These calculated values have been blurred a little, so none is exact

We ran approximate HSE on Co diffusing interstitially in Si (silicon) in Fd$\bar{3}$m (diamond-cubic, neutral, unpaired electrons: 1) and found that its E$_m$ (3D) is 0.16 eV.